Surrogate-model predictions

When Si interstitial carrying total charge +4 in GaAs (zinc-blende) is calculated with ML-r2SCAN, the energy barrier for diffusion (excluding formation) is 1.55 eV.
We ran surrogate HSE06 on the Nb_Al-N_i complex in wurtzite AlN [P63mc] and found that its binding energy for Nb_Al(+2) + N_i(-1) → Nb_Al–N_i(+1) is 2.61 eV.
We ran surrogate HSE06 on a nearest-neighbor pair of interstitial cobalt and a vacancy on the silicon site in silicon (remark: shallow levels aren't counted) and found that its energy of the -1/-2 transition below the conduction band bottom is 0.03 eV.
We ran ML-HSE06 on Sc on Ce's site next to interstitial Fe in fluorite CeO2 and found that its association energy for Sc_Ce(-1) + Fe_i(0) → Sc_Ce–Fe_i(-1) is 0.63 eV.
When Ca on In's site next to Sc on In's site in bixbyite In2O3 is calculated with ML-HSE06, the neutral-state association energy is 0.34 eV.
When Al on the Ge site paired with S on the O site in argutite (GeO2) is calculated with ML-estimated HSE06 (remark: shallow levels aren't counted), the (+5/+3) level measured from the valence band maximum is 0.3 eV.
We ran ML-estimated HSE06 on the V_Mg defect in the first coordination shell of Cl at an interstitial site in rock-salt MgO and found that its binding energy of the complex formed via v_Mg(+1) + Cl_i(+1) → v_Mg–Cl_i(+2) is 2.39 eV.
We ran ML-estimated HSE06 on Sr on Hf's site next to interstitial vanadium (V, which isn't a vacancy) in HfSiO4 [I41/amd] and found that its association energy for Sr_Hf (q = -2) + vanadium_i (q = -1) -> (Sr_Hf-vanadium_i) (q = -3) (energy released on pairing) is -0.27 eV.
We ran ML-HSE06 on C at a site normally held by Hf and Nb at a site normally held by Hf side by side in polar orthorhombic HfO2 (remark: shallow levels aren't counted) and found that its CBM-referenced depth of ε(+4/+3) is 5.71 eV.
When the In_Ga-V_N complex in wurtzite GaN is calculated with surrogate HSE06, the pair binding energy at total charge +1 is 0.57 eV.
When Ru_i, q = +2 in germanium is calculated with ML-r2SCAN, the long-range migration barrier is 0.97 eV.
We ran ML-HSE06 on one Ti atom in an interstitial position as a nearest neighbour of S occupying one O site in rutile TiO2 [P42/mnm] and found that its fixed-charge binding energy for S_O(0) + Ti_i(+3) → S_O–Ti_i(+3) is 0.18 eV.
We ran ML-estimated HSE06 on substitutional Sr on the Ga site and one Co atom in an interstitial position side by side in beta-Ga2O3 [C2/m] (remark: shallow levels aren't counted) and found that its transition level for +2/+1 relative to the VBM is 0.39 eV.
When a Nb atom occupying a Cd site beside a Li atom occupying a Cd site in sphalerite-type CdTe is calculated with ML-HSE06, the binding energy of the 0 complex is 0.3 eV.
When substitutional P on the Zr site adjacent to one Y atom in place of a host Hf atom in Hf0.5Zr0.5O2 in hafnia's polar orthorhombic form, with Hf and Zr in alternate (001) planes is calculated with ML-estimated HSE06, the binding energy with the Fermi level at the host's own trapped hole's level is 0.31 eV.
We ran ML-HSE06 on In on the C sublattice with Al substituting for Si as its nearest neighbour in 3C-SiC [F-43m] and found that its binding energy evaluated at the conduction band's bottom is -0.5 eV.
We ran estimated HSE06 on the F_Se-Sn_W pair in 2H-WSe2 (remark: shallow levels aren't counted) and found that its 0/-1 level relative to the VBM is 0.2 eV.
When Be on the Zr sublattice in the first coordination shell of La occupying one Zr site in monoclinic ZrO2 [P21/c] is calculated with estimated HSE06, the binding energy (positive if they attract) (between neutral defects) is 1.79 eV.
We ran surrogate HSE06 on arsenic substituting for aluminum next to calcium substituting for aluminum in α-Al2O3 [R-3c] (remark: shallow levels aren't counted) and found that its +2/+1 transition level relative to the CBM (downward) is 7.78 eV.
We ran ML-predicted HSE06 on a Mg_Sn substitution paired with a phosphorus atom occupying an oxygen site in rutile SnO2 [P42/mnm] (remark: shallow levels aren't counted) and found that its +3/+1 charge-state transition energy above the VBM is 1.69 eV.
We ran ML-estimated r2SCAN on Co migration by the interstitial mechanism in ZnO [P63mc] (wurtzite, charge +3) and found that its hopping barrier for long-range diffusion is 1.06 eV.
We ran ML-estimated HSE06 on substitutional Pt on the C sublattice next to Sb substituting for C in C [Fd-3m] (remark: shallow levels aren't counted) and found that its depth of the +2/+1 level below the CBM is 5.03 eV.
We ran surrogate HSE06 on the first-neighbour pair formed by O on the N sublattice and Sr substituting for Si in β-Si3N4 and found that its binding energy for all-neutral constituents is 5 eV.
When migration of interstitial S in InP [F-43m] (zinc-blende, charge -2) is calculated with ML-r2SCAN, the migration enthalpy is 1.11 eV.
We ran ML-predicted HSE06 on the Mg_Ga-Ta_Ga complex in CuAu-I ordered InGaAs2 [P-4m2] (an ordered alloy) and found that its binding energy (positive if they attract) (Mg_Ga(-1) + Ta_Ga(+1) → Mg_Ga–Ta_Ga(0)) is 0.32 eV.
We ran surrogate HSE06 on the Zn_Ga-Co_i complex in zinc-blende GaP (remark: shallow levels aren't counted) and found that its 0/-1 ionization level above the VBM is 2.22 eV.
We ran ML-HSE06 on the Na_Sr substitutional defect directly beside the Be_Ti substitutional defect in tetragonal SrTiO3 and found that its complex binding energy, Be_Ti(-2) + Na_Sr(-1) → Be_Ti–Na_Sr(-3) is -0.18 eV.
We ran surrogate HSE06 on the S_O-Sc_Si complex in α-quartz SiO2 and found that its pair binding energy at total charge 0 is 2.05 eV.
When the Cl_i defect and the Cl_i defect on neighbouring sites in c-BN is calculated with ML-estimated HSE06 (remark: shallow levels aren't counted), the (+1/0) level measured from the valence band maximum is 3.05 eV.
When the 1NN complex of substitutional Nb on the Mo site with the Ti_Mo substitutional defect in 2H-MoS2 [P63/mmc] is calculated with ML-HSE06, the binding energy (positive if they attract) (Nb_Mo(-1) + Ti_Mo(-2) → Nb_Mo–Ti_Mo(-3)) is -1.02 eV.
When migration of interstitial N in ZnS [F-43m] (zinc-blende, charge 0) is calculated with ML-r2SCAN, the migration barrier is 1.52 eV.
We ran ML-predicted HSE06 on Y at a site normally held by Ga as a nearest neighbour of Ga at a site normally held by Sb in zinc-blende GaSb (remark: shallow levels aren't counted) and found that its 0/-1 thermodynamic level below the CBM is 0.56 eV.